Predictions of a model fitted to DFT for possibly hypothetical materials (not calculations).

At the ML-r²SCAN, quasi-harmonic to first order level, GaScAg2S4 (space group #82) shows a r2SCAN-calculated average linear thermal expansivity at room temperature of 4.8 10⁻⁶/K.

According to ML-r2SCAN meta-GGA, PtMgSi (space group #62) has a direction-averaged coefficient of linear thermal expansion (CLTE) at room temperature of 12.4 10⁻⁶/K.